Formula	Method	Remark	Estimated Tauc gap [eV]
amorphous HfO2–ZrO2–Ta2O5 (69.2 mol% HfO2, 20.9 mol% ZrO2, 9.9 mol% Ta2O5)	ML-r²SCAN with HSE06's shift	a learned potential made the glass; this method failed a lab check	4.98
amorphous BaO–Ta2O5–ZrO2 (47.3 mol% BaO, 21.2 mol% Ta2O5, 31.5 mol% ZrO2)	ML-r²SCAN with HSE06's shift	a learned potential made the glass; this method failed a lab check	5.23
amorphous In79Ge9Te12 (at.%)	ML-r²SCAN with HSE06's shift	a learned potential made the glass; this method failed a lab check	0.54
amorphous Bi53Lu25La22 oxide	ML-r²SCAN with HSE06's shift	a learned potential made the glass; this method failed a lab check	3.25
amorphous SiO2–P2O5–Y2O3 (69.3 mol% SiO2, 23.5 mol% P2O5, 7.2 mol% Y2O3)	ML-r²SCAN with HSE06's shift	a learned potential made the glass; this method failed a lab check	7.08
amorphous W38Ge26Al20Sn16 oxide	ML-r²SCAN with HSE06's shift	a learned potential made the glass; this method failed a lab check	4.24
amorphous Al40Co40Y20 oxide	ML-r²SCAN with HSE06's shift	a learned potential made the glass; this method failed a lab check	4.13
amorphous Sn57As43 (at.%)	ML-r²SCAN with HSE06's shift	a learned potential made the glass; this method failed a lab check	0.27
amorphous Ge22Se65S13 (at.%)	ML-r²SCAN with HSE06's shift	a learned potential made the glass; this method failed a lab check	1.84
amorphous ZrO2–SrO–GeO2 (66 mol% ZrO2, 22 mol% SrO, 12 mol% GeO2)	ML-r²SCAN with HSE06's shift	a learned potential made the glass; this method failed a lab check	5.25
amorphous Cu64Al36 oxide	ML-r²SCAN with HSE06's shift	a learned potential made the glass; this method failed a lab check	3.52
amorphous Ge5As19Sb27Se49 (at.%)	ML-r²SCAN with HSE06's shift	a learned potential made the glass; this method failed a lab check	1.15
amorphous Ti70Ta24Lu6 oxide	ML-r²SCAN with HSE06's shift	a learned potential made the glass; this method failed a lab check	4.14
amorphous Ti15Sb29Te56 (at.%)	ML-r²SCAN with HSE06's shift	a learned potential made the glass; this method failed a lab check	0.85
amorphous Ta71Cu22Si7 oxide	ML-r²SCAN with HSE06's shift	a learned potential made the glass; this method failed a lab check	4.44
amorphous Sn20Si21Te59 (at.%)	ML-r²SCAN with HSE06's shift	a learned potential made the glass; this method failed a lab check	0.79
amorphous Ge33As51Sb16 (at.%)	ML-r²SCAN with HSE06's shift	a learned potential made the glass; this method failed a lab check	0.40
amorphous Zr35Hf31Al23La11 oxynitride with 7% N	ML-r²SCAN with HSE06's shift	a learned potential made the glass; this method failed a lab check	4.44
amorphous Ge10Te75S15	ML-r²SCAN with HSE06's shift	a learned potential made the glass; this method failed a lab check	0.61
amorphous Si0.85La0.15O0.59N0.89	ML-r²SCAN with HSE06's shift	a learned potential made the glass; this method failed a lab check	4.68
amorphous Mo77Si23 oxynitride with 48% N	ML-r²SCAN with HSE06's shift	a learned potential made the glass; this method failed a lab check	2.99
amorphous Hf58Ta42 oxide	ML-r²SCAN with HSE06's shift	a learned potential made the glass; this method failed a lab check	4.87
amorphous SiO2–Lu2O3–B2O3 (59.2 mol% SiO2, 26.1 mol% Lu2O3, 14.8 mol% B2O3)	ML-r²SCAN with HSE06's shift	a learned potential made the glass; this method failed a lab check	6.36
amorphous Ge26Si10Te15Se49 (at.%)	ML-r²SCAN with HSE06's shift	a learned potential made the glass; this method failed a lab check	1.16
amorphous Sb49Ge12Se18Te21	ML-r²SCAN with HSE06's shift	a learned potential made the glass; this method failed a lab check	0.42
amorphous Ga2O3–ZnO–TiO2 (31.6 mol% Ga2O3, 46.1 mol% ZnO, 22.4 mol% TiO2)	ML-r²SCAN with HSE06's shift	a learned potential made the glass; this method failed a lab check	3.78
amorphous ZrO2–Nb2O5–Al2O3–Y2O3 (58.2 mol% ZrO2, 19.9 mol% Nb2O5, 15.6 mol% Al2O3, 6.4 mol% Y2O3)	ML-r²SCAN with HSE06's shift	a learned potential made the glass; this method failed a lab check	4.47
amorphous Y0.49B0.35La0.16O0.6N0.6	ML-r²SCAN with HSE06's shift	a learned potential made the glass; this method failed a lab check	3.55
amorphous Si0.61Al0.27Hf0.12O1.2N0.44	ML-r²SCAN with HSE06's shift	a learned potential made the glass; this method failed a lab check	4.79
amorphous Si30Te31Se39 (at.%)	ML-r²SCAN with HSE06's shift	a learned potential made the glass; this method failed a lab check	1.61
amorphous La2O3–HfO2 (48.1 mol% La2O3, 51.9 mol% HfO2)	ML-r²SCAN with HSE06's shift	a learned potential made the glass; this method failed a lab check	5.26
amorphous B2O3–WO3–Al2O3 (69 mol% B2O3, 23 mol% WO3, 8 mol% Al2O3)	ML-r²SCAN with HSE06's shift	a learned potential made the glass; this method failed a lab check	4.82